Surrogate-model predictions

1. rhombohedral NiBr2(0001)/orthorhombic FeP2(010) junction: estimated r2SCAN+rVV10 work of separation (WoS) 0.3 J m-2
2. cubic NbRh3(100)/cubic InSb(110) junction: estimated r2SCAN+rVV10 (remark: this method failed a lab check: work of separation) work of separation (WoS) 2.7 J m-2
3. cubic LaZn(110)/tetragonal Nb5Te4(110) junction: estimated r2SCAN+rVV10 work of separation (WoS) 1.4 J m-2
4. P63/mmc Be(10-10) on P6/mmm YB2(11-20): estimated r2SCAN+rVV10 work of separation (WoS) 2.7 J m-2